ML-hybrid DFT (HSE06) gives Ge vacancy in Ge3SiO8 (space group P3121) (remark: further charges may be stable) a transition level ε(0/−1) measured from the VBM of 3.21 eV.

ML-r²SCAN with HSE06 band edges predicts that In$_\text{N}$ in orthorhombic Mg$_{2}$SbN$_{3}$ (space group Cmc2$_{1}$) (remark: further charges may be stable) has a transition level ε(0/−1) measured from the VBM of 2.65 eV.

ML-hybrid DFT (HSE06) gives N$_\text{i}$ in orthorhombic Ca$_{2}$VN$_{3}$ (space group Cmce) (remark: further charges may be stable) a transition level ε(0/−1) measured from the VBM of 1.78 eV.

ML-hybrid DFT (HSE06) predicts that Mg$_\text{In}$ in rhombohedral CdIn$_{4}$As$_{4}$S (space group R3m) (remark: further charges may be stable) has a transition level ε(0/−1) measured from the VBM of 0.03 eV.

ML-hybrid DFT (HSE06) gives F$_\text{i}$ in monoclinic Zn(BF$_{4}$)$_{2}$ (space group C2/m) (remark: further charges may be stable) a transition level ε(0/−1) measured from the VBM of 2.89 eV.

ML-r²SCAN with HSE06 band edges gives Co$_\text{Zn}$ in cubic Ba$_{2}$ZnMoO$_{6}$ (space group Fm-3m) (remark: further charges may be stable) a transition level ε(0/−1) measured from the VBM of 3.16 eV.

ML-r²SCAN with HSE06 band edges predicts that N$_\text{i}$ in tetragonal Zn$_{2}$FePN$_{4}$ (space group I-4) (remark: further charges may be stable) has a transition level ε(0/−1) measured from the VBM of 2.30 eV.

ML-r²SCAN with HSE06 band edges gives a vanadium dopant on a Sn site in hexagonal Er$_{3}$CuSnS$_{7}$ (space group P6$_{3}$) (remark: further charges may be stable; 4f levels left out) a transition level ε(0/−1) measured from the VBM of 1.23 eV.

ML-hybrid DFT (HSE06) predicts that Ga$_\text{Te}$ in monoclinic KGaTe$_{2}$ (space group Cc) (remark: further charges may be stable) has a transition level ε(0/−1) measured from the VBM of 1.30 eV.

ML-DD-RSH-CAM predicts that Li$_\text{Cd}$ in orthorhombic CdAl$_{4}$Sb$_{4}$Se (space group Cmc2$_{1}$) (remark: further charges may be stable) has a transition level ε(0/−1) measured from the VBM of 0.08 eV.

ML-r²SCAN with HSE06 band edges predicts that Ge-site Sb in CZGeS (space group I$\bar{4}$2m) (remark: further charges may be stable) has a transition level ε(0/−1) measured from the VBM of 1.22 eV.

ML-r²SCAN with HSE06 band edges gives N$_\text{Se}$ in cubic ZnRh$_{2}$Se$_{4}$ (space group Fd-3m) (remark: further charges may be stable) a transition level ε(0/−1) measured from the VBM of 0.55 eV.

ML-hybrid DFT (HSE06) predicts that F$_\text{O}$ in orthorhombic Cs$_{2}$ZrTe$_{3}$O$_{12}$ (space group Pca2$_{1}$) (remark: further charges may be stable) has a transition level ε(0/−1) measured from the VBM of 2.77 eV.

ML-hybrid DFT (HSE06) predicts that Va$_\text{Y}$ in orthorhombic BaYAuTe$_{2}$S (space group Cmcm) (remark: further charges may be stable) has a transition level ε(0/−1) measured from the VBM of 0.10 eV.

ML-r²SCAN with HSE06 band edges predicts that P$_\text{Te}$ in monoclinic Cu$_{2}$ZnSiTe$_{2}$S$_{2}$ (space group C2) (remark: further charges may be stable) has a transition level ε(0/−1) measured from the VBM of 0.13 eV.

ML-r²SCAN with HSE06 band edges predicts that Ta-site Co in terbium orthotantalate (space group C2/c) (remark: further charges may be stable; 4f levels left out) has a transition level ε(0/−1) measured from the VBM of 1.38 eV.

ML-hybrid DFT (HSE06) predicts that Li on Zn's site in Zn2SeS (space group R3m) (remark: further charges may be stable) has a transition level ε(0/−1) measured from the VBM of 0.07 eV.

ML-r²SCAN+rVV10 with HSE06 band edges predicts that Sc vacancy in ScBiSe3 (space group R3m) (remark: further charges may be stable) has a transition level ε(0/−1) measured from the VBM of 0.04 eV.

ML-DD-RSH-CAM gives As$_\text{P}$ in orthorhombic BaP$_{10}$ (space group Cmc2$_{1}$) (remark: further charges may be stable) a transition level ε(0/−1) measured from the VBM of 1.86 eV.

ML-r²SCAN+rVV10 with HSE06 band edges predicts that F on S's site in Bi3SbS6 (space group Cm) (remark: further charges may be stable) has a transition level ε(0/−1) measured from the VBM of 1.48 eV.

ML-r²SCAN with HSE06 band edges gives Mg$_\text{Sc}$ in monoclinic Sc$_{2}$O$_{3}$ (space group C2/m) (remark: further charges may be stable) a transition level ε(0/−1) measured from the VBM of 0.74 eV.

ML-r²SCAN+rVV10 with HSE06 band edges predicts that Dy on Ac's site in AcCl3 (space group P63/m) (remark: further charges may be stable; 4f levels left out) has a transition level ε(0/−1) measured from the VBM of 6.37 eV.

ML-r²SCAN+rVV10 with HSE06 band edges predicts that Va$_\text{Sr}$ in tetragonal BaSrAc$_{2}$Si$_{2}$H$_{4}$S$_{7}$ (space group I4/mmm) (remark: further charges may be stable) has a transition level ε(0/−1) measured from the VBM of 0.83 eV.

ML-DD-RSH-CAM gives Se$_\text{Si}$ in tetragonal SiSe$_{2}$ (space group I-42d) (remark: further charges may be stable) a transition level ε(0/−1) measured from the VBM of 2.20 eV.